# A fitted model's guesses for materials that may not exist

When Sr5Tb2O8 in I4/mmm, tetragonal is calculated with ML-r²SCAN + spin-orbit coupling, the valence spin splitting is 0.00 meV.
When C10H24BrHf2AgO5 in C2, monoclinic is calculated with ML-r²SCAN+rVV10 shifted to the HSE06 gap, the refractive index at 589 nm is 1.72.
When YMg3In3Pd3Au3 in C2/m is calculated with ML-r²SCAN, the least unscreened plasma energy over polarisations is 4.47 eV.
We ran ML-r²SCAN+rVV10 on Mn5Te4 in C2, monoclinic and found that its density is 5.79 g/cm³.